ML estimates for known or invented materials (not calculations)

ML-r2SCAN gives ZnAl (C2/m) a lowest plasmon energy ħω_pl of 14.3 eV.
ML-r2SCAN gives LiTi4GeIrAu3 (P-31m) a lowest plasmon energy ħω_pl of 13.4 eV.
ML-r2SCAN predicts that YZn2Ga6 (P6/mmm) has a lowest plasmon energy ħω_pl of 13.8 eV.
ML-r2SCAN predicts that Sr2Cu3AuGa4 (P-4m2) has a lowest plasmon energy ħω_pl of 12.0 eV.
ML-r2SCAN gives W2FeAl (Cmmm) a lowest plasmon energy ħω_pl of 21.6 eV.
ML-r2SCAN predicts that K3PtAg (Cmmm) has a lowest plasmon energy ħω_pl of 4.0 eV.
ML-r2SCAN gives SbCu2Ag2 (P4/nmm) a lowest plasmon energy ħω_pl of 11.9 eV.
ML-r2SCAN predicts that Y3GaAl3Si2 (Amm2) has a lowest plasmon energy ħω_pl of 15.3 eV.
ML-r2SCAN predicts that BaMg2InGaPt4 (I4mm) has a lowest plasmon energy ħω_pl of 11.4 eV.
ML-r2SCAN predicts that KLi2Y6PtAu6 (C2/m) has a lowest plasmon energy ħω_pl of 11.0 eV.
ML-r2SCAN gives Er6Cu2Al (Immm) a lowest plasmon energy ħω_pl of 13.0 eV.
ML-r2SCAN gives MgY2Ag3 (P4/mmm) a lowest plasmon energy ħω_pl of 10.9 eV.
ML-r2SCAN gives Ba3Ga4Sn4 (Immm) a lowest plasmon energy ħω_pl of 11.2 eV.
ML-r2SCAN+rVV10 predicts that SrNiSn4 (Cmcm) has a lowest plasmon energy ħω_pl of 13.2 eV.
ML-r2SCAN gives NMg4Bi5 (P4/mmm) a lowest plasmon energy ħω_pl of 12.9 eV.
ML-r2SCAN predicts that Hf4AlAs2 (Cmcm) has a lowest plasmon energy ħω_pl of 18.6 eV.
ML-r2SCAN predicts that Mg2Zn3Ga (P63/mmc) has a lowest plasmon energy ħω_pl of 12.7 eV.
ML-r2SCAN gives PoSi (Pnma) a lowest plasmon energy ħω_pl of 15.7 eV.
ML-r2SCAN predicts that Hg3Au4Si2 (P-62m) has a lowest plasmon energy ħω_pl of 10.7 eV.
ML-r2SCAN gives Y3Mg3Ru2Ag (P-62m) a lowest plasmon energy ħω_pl of 11.7 eV.
ML-r2SCAN predicts that CaScHf2N4 (Imma) has a lowest plasmon energy ħω_pl of 1.7 eV.
ML-r2SCAN predicts that Sc3AgSi5 (P-62m) has a lowest plasmon energy ħω_pl of 16.3 eV.
ML-r2SCAN predicts that Bi4Ge2AsS (P-6m2) has a lowest plasmon energy ħω_pl of 15.4 eV.
ML-r2SCAN gives LaSr2Ni4Al2 (C2/m) a lowest plasmon energy ħω_pl of 11.3 eV.
ML-r2SCAN gives BaLaGe4Rh6 (Imma) a lowest plasmon energy ħω_pl of 14.0 eV.
ML-r2SCAN gives Zr2Mg2Sn3 (Cmcm) a lowest plasmon energy ħω_pl of 14.7 eV.
ML-r2SCAN+rVV10 gives SbNiCo5 (Cmcm) a lowest plasmon energy ħω_pl of 17.0 eV.
ML-r2SCAN predicts that Ni5CuZn2 (Pbam) has a lowest plasmon energy ħω_pl of 11.6 eV.
ML-r2SCAN gives Ba7Ti12Al4Si (P2/m) a lowest plasmon energy ħω_pl of 10.8 eV.
ML-r2SCAN gives SmNi3B2 (P6/mmm) a lowest plasmon energy ħω_pl of 14.8 eV.
ML-r2SCAN predicts that PrOs4Sb12 (Im-3) has a lowest plasmon energy ħω_pl of 16.9 eV.
ML-r2SCAN predicts that Hf2ZrZnRh2Te3 (Amm2) has a lowest plasmon energy ħω_pl of 17.3 eV.